Surrogate-model predictions

Task: estimate the surrogate DFT-HSE06 result for a F–Sn defect pair (F(i)–Sn(Ga)) in GaN.
Answer: binding energy (neutral pair from neutral constituents, energy released on pairing) 3.14 eV

Q: What does surrogate DFT-HSE06 give for Au on Si's site next to Sc on Si's site in 4H-SiC in P63mc?
A: The binding energy (Fermi energy at mid-gap, energy released on pairing) is -0.15 eV.

Q: What does ML-DFT-HSE06 give for a C–Fe defect pair (C(i)–Fe(Hf)) in m-HfO2?
A: The binding energy (Fe(Hf)′ + C(i)^•••• -> (Fe(Hf)–C(i))^•••, energy released on pairing) is 1.74 eV.

Task: estimate the estimated DFT-HSE06 result for a Be–K defect pair (Be(i)–K(Si)) in β-Si3N4.
Answer: binding energy (Fermi energy at mid-gap, energy released on pairing) 4.33 eV

Task: estimate the ML-DFT-HSE06 result for a Ga–Ag defect pair (Ga(Zr)–Ag(Zr)) in monoclinic ordered Hf0.5Zr0.5O2 in Pc, No. 7 (ordered alloy structure).
Answer: binding energy (Ag(Zr)′′ + Ga(Zr)′ -> (Ag(Zr)–Ga(Zr))′′′, energy released on pairing) 0.1 eV

Task: estimate the ML-DFT-HSE06 result for a La–As defect pair (La(Al)–As(N)) in AlN.
Answer: binding energy (As(N)^•• + La(Al)^• -> (As(N)–La(Al))^•••, energy released on pairing) 1.16 eV

Q: What does estimated DFT-HSE06 give for an O–Cl defect pair (O(Ge)–Cl(Ge)) in Ge?
A: The binding energy (Cl(Ge)^• + O(Ge)^× -> (Cl(Ge)–O(Ge))^•, energy released on pairing) is 2.88 eV.

Task: estimate the ML-predicted DFT-HSE06 result for a Ru–Ga defect pair (Ru(Si)–Ga(Si)) in Si.
Answer: binding energy (Ga(Si)′ + Ru(Si)^•• -> (Ga(Si)–Ru(Si))^•, energy released on pairing) 1.21 eV

Q: What does ML-predicted DFT-HSE06 give for a Ni–Cl defect pair (Ni(i)–Cl(O)) in β-Ga2O3 in C2/m, No. 12?
A: The binding energy (Fermi energy at the conduction band edge, energy released on pairing) is 0.08 eV.

Task: estimate the estimated DFT-HSE06 result for a K–Ge defect pair (K(i)–Ge(Al)) in α-Al2O3 in R-3c, No. 167.
Answer: binding energy (Ge(Al)′ + K(i)′ -> (Ge(Al)–K(i))′′, energy released on pairing) 2.15 eV

Q: What does ML-estimated DFT-HSE06 give for an In–Ga defect pair (In(Zr)–Ga(Zr)) in m-ZrO2?
A: The binding energy (neutral pair from neutral constituents, energy released on pairing) is 1.36 eV.

Task: estimate the estimated DFT-HSE06 result for Ti on B's site next to interstitial Na in BN in F-43m.
Answer: binding energy (Ti(B)^• + Na(i)^• -> (Ti(B)–Na(i))^••, energy released on pairing) -0.32 eV

Task: estimate the surrogate DFT-HSE06 result for a vacancy–Nb defect pair (V(In)–Nb(In)) in bixbyite In2O3 in Ia-3, No. 206.
Answer: binding energy (neutral pair from neutral constituents, energy released on pairing) 3.12 eV

Q: What does ML-estimated DFT-HSE06 give for S on O's site next to interstitial Li in Cu2O in Pn-3m?
A: The binding energy (neutral pair from neutral constituents, energy released on pairing) is -0.01 eV.

Q: What does ML-DFT-HSE06 give for a F–Sr defect pair (F(i)–Sr(Ga)) in monoclinic ZnGaInO4 in P2/m, No. 10 (ordered alloy structure)?
A: The binding energy (Sr(Ga)^× + F(i)^• -> (Sr(Ga)–F(i))^•, energy released on pairing) is 1.08 eV.